Machine-learning estimates, not calculations

estimated r²SCAN+rVV10 predicts that TbMg(100) (Pm-3m) deposited on ZnGeN<sub>2</sub>(010) (Pna2<sub>1</sub>) (remark: this method failed a lab check: work of separation) has an ideal work of separation (W<sub>sep</sub>) of 3.7 J m-2.
estimated r²SCAN+rVV10 gives BaSi<sub>2</sub>O<sub>5</sub>(100) (Pnma) deposited on WSe<sub>2</sub>(0001) (P6<sub>3</sub>/mmc) an ideal work of separation (W<sub>sep</sub>) of 0.3 J m-2.
estimated r²SCAN+rVV10 gives SnSe(100) (Pnma) deposited on RuAl<sub>2</sub>(001) (Fddd) an ideal work of separation (W<sub>sep</sub>) of 1.2 J m-2.
estimated r²SCAN+rVV10 gives P-3m1 Ta2C(10-10) on Pnma BaCu2Se2(001) (remark: this method failed a lab check: work of separation) an ideal work of separation (W<sub>sep</sub>) of 3.5 J m-2.
estimated r²SCAN+rVV10 gives YTaO<sub>4</sub>(001) (P2/c) deposited on TaON(100) (P2<sub>1</sub>/c) an ideal work of separation (W<sub>sep</sub>) of 2.7 J m-2.
estimated r²SCAN+rVV10 gives Fm-3m Rh(111) on Fm-3m Mg2Si(110) (remark: this method failed a lab check: work of separation) an ideal work of separation (W<sub>sep</sub>) of 3.4 J m-2.
estimated r²SCAN+rVV10 predicts that Ni<sub>3</sub>S<sub>2</sub>(10-11) (R32) deposited on NiB(111) (Cmcm) has an ideal work of separation (W<sub>sep</sub>) of 1.7 J m-2.
estimated r²SCAN+rVV10 predicts that FePt(100) (P4/mmm) deposited on NiS(11-20) (R3m) has an ideal work of separation (W<sub>sep</sub>) of 2.8 J m-2.
estimated r²SCAN+rVV10 gives WSi<sub>2</sub>(101) (I4/mmm) deposited on Ti(10-10) (P6<sub>3</sub>/mmc) an ideal work of separation (W<sub>sep</sub>) of 4.5 J m-2.
estimated r²SCAN+rVV10 predicts that VIr<sub>3</sub>(100) (Pm-3m) deposited on ZnTe(100) (F-43m) (remark: this method failed a lab check: work of separation) has an ideal work of separation (W<sub>sep</sub>) of 2.8 J m-2.
estimated r²SCAN+rVV10 gives Ti(0001) on ReB<sub>2</sub>(10−10) (remark: this method has passed no lab check, and failed one on pairs that react) a separation work of 6 J m-2.
estimated r²SCAN+rVV10 predicts that CaZn<sub>2</sub>As<sub>2</sub>(0001) (P-3m1) deposited on InN(0001)B (P6<sub>3</sub>mc) has an ideal work of separation (W<sub>sep</sub>) of 2 J m-2.
estimated r²SCAN+rVV10 gives SrIn<sub>2</sub>P<sub>2</sub>(0001) (P6<sub>3</sub>/mmc) deposited on ZnO<sub>2</sub>H<sub>2</sub>(001) (P2<sub>1</sub>2<sub>1</sub>2<sub>1</sub>) an ideal work of separation (W<sub>sep</sub>) of 1.3 J m-2.
estimated r²SCAN+rVV10 gives Ni<sub>3</sub>Sn<sub>4</sub>(20-1) (C2/m) deposited on HfTe<sub>2</sub>(0001) (P-3m1) an ideal work of separation (W<sub>sep</sub>) of 0.6 J m-2.
estimated r²SCAN+rVV10 gives Cu(110) (Fm-3m) deposited on YGe<sub>3</sub>(021) (Cmcm) an ideal work of separation (W<sub>sep</sub>) of 2.6 J m-2.
estimated r²SCAN+rVV10 gives ZrSi<sub>2</sub>(010) (Cmcm) deposited on Hf<sub>2</sub>Ge(101) (I4/mcm) an ideal work of separation (W<sub>sep</sub>) of 3.5 J m-2.